According to ML-r²SCAN, tetragonal barium magnesium molybdenum oxide Ba$_2$MgMoO$_6$(130) surface (space group I4/m, no. 87) has an ionization energy of 5.01 eV. According to ML-r2SCAN+rVV10, hexagonal B$_2$ClF$_7$(10$\bar{1}$0) surface (space group P6$_3$/m, no. 176) has an ionization energy of 9.19 eV. At the ML-r²SCAN level, rhombohedral zinc gallium rhodium oxide Zn$_4$Ga$_5$Rh$_3$O$_{16}$(10$\bar{1}$4) surface (space group R$\bar{3}$m, no. 166) shows an ionization energy of 5.09 eV. According to ML-r²SCAN, tetragonal lithium titanium tin oxide Li$_2$TiSnO$_5$(001) surface (space group P4/nmm, no. 129) has an ionization energy of 5.58 eV. At the ML-r²SCAN level, tetragonal Zn$_2$TeS(110) surface (space group I$\bar{4}$2d, no. 122) shows an ionization energy of 5.81 eV. According to ML-r²SCAN, orthorhombic ZrSnSiO$_6$(010) surface (space group Pmna, no. 53) has an ionization energy of 7.76 eV. According to ML-r2SCAN+D4, the (113) surface of Bi2OS2 (space group C2/m) has an ionization energy of 5.35 eV. At the ML-r²SCAN level, triclinic sodium calcium oxide Na$_6$Ca$_8$O$_{11}$(10$\bar{1}$) surface (space group P$\bar{1}$, no. 2) shows an ionization energy of 3.71 eV. At the ML-r2SCAN+rVV10 level, monoclinic strontium yttrium selenide Sr$_2$Y$_2$Se$_5$(20$\bar{1}$) surface (space group P2$_1$/m, no. 11) shows an ionization energy of 5.24 eV. At the ML-r²SCAN level, trigonal francium potassium fluoride FrK$_2$F$_3$(0001) surface (space group P$\bar{3}$m1, no. 164) shows an ionization energy of 5.21 eV. According to ML-r²SCAN, orthorhombic strontium lanthanum zinc oxide SrLa$_2$ZnO$_5$(021) surface (space group Pnma, no. 62) has an ionization energy of 4.49 eV. According to ML-r2SCAN+rVV10, orthorhombic SrN$_2$O$_2$(010) surface (space group Imm2, no. 44) has an ionization energy of 5.38 eV. According to ML-r2SCAN+rVV10, the (012) surface of CsTl3Sn4S6 (space group P21) has an ionization energy of 4.45 eV. According to ML-r2SCAN+U+rVV10, rhombohedral copper titanium fluoride CuTiF$_6$(11$\bar{2}$0) surface (space group R$\bar{3}$m, no. 166) has an ionization energy of 9.12 eV. At the ML-r²SCAN level, rhombohedral intermetallic K$_3$Ag$_3$Bi$_2$(0001) surface (space group R$\bar{3}$m, no. 166) shows an ionization energy of 3.07 eV. According to ML-r2SCAN+rVV10, rhombohedral thallium magnesium selenide Tl$_2$MgSe$_2$(0001) surface (space group R$\bar{3}$m, no. 166) has an ionization energy of 3.72 eV. According to ML-r2SCAN+rVV10, monoclinic bismuth gallium bromide BiGaBr$_6$(010) surface (space group Cm, no. 8) has an ionization energy of 7.34 eV. At the ML-r2SCAN+rVV10 level, monoclinic calcium zinc phosphide Ca$_2$ZnP$_2$(10$\bar{2}$) surface (space group P2$_1$/c, no. 14) shows an ionization energy of 3.64 eV. According to ML-r²SCAN, orthorhombic Cd$_2$GaAsN$_4$(010) surface (space group Pmn2$_1$, no. 31) has an ionization energy of 4.65 eV. According to ML-r²SCAN, tetragonal Ba$_3$Ge$_4$Te(112) surface (space group I4/mcm, no. 140) has an ionization energy of 2.86 eV. According to ML-r²SCAN, the (107) surface of Ba2Ca2Mg3As3F5 (space group P4/nmm) has an ionization energy of 3.47 eV. According to ML-r²SCAN, tetragonal lithium scandium platinum oxide LiScPt$_2$O$_4$(100) surface (space group P4$_2$/mmc, no. 131) has an ionization energy of 3.56 eV. According to ML-r2SCAN+rVV10, the (10-14) surface of La3V4BO16 (space group R3) has an ionization energy of 7.33 eV. According to ML-r²SCAN, tetragonal Be$_2$CSiN$_4$(114) surface (space group P$\bar{4}$m2, no. 115) has an ionization energy of 5.72 eV. At the ML-r²SCAN level, tetragonal cesium zinc bromide Cs$_3$ZnBr$_5$(321) surface (space group I4/mcm, no. 140) shows an ionization energy of 5.87 eV. According to ML-r2SCAN+rVV10, orthorhombic lead tin selenide PbSnSe$_3$(210) surface (space group Pnma, no. 62) has an ionization energy of 5.39 eV. According to ML-r²SCAN, orthorhombic TiTa$_2$ON$_4$(001) surface (space group Cmcm, no. 63) has an ionization energy of 5.56 eV. According to ML-r²SCAN, the (010) surface of Sc2Mn3Ni6C3O6F21 (space group P-1) has an ionization energy of 6.01 eV. At the ML-r²SCAN level, monoclinic DyZn$_2$GaB$_2$O$_8$(010) surface (space group Pc, no. 7) (remark: 4f levels left out) shows an ionization energy of 6.39 eV. At the ML-r²SCAN level, orthorhombic gallium oxide Ga$_2$O$_3$(010) surface (space group Pnnm, no. 58) shows an ionization energy of 7.45 eV. According to ML-r2SCAN+rVV10, the (010) surface of YAsSe3 (space group P21/c) has an ionization energy of 5.63 eV. According to ML-r2SCAN+rVV10, orthorhombic BaAc$_2$MnBeO$_6$(101) surface (space group Pbcn, no. 60) has an ionization energy of 2.85 eV.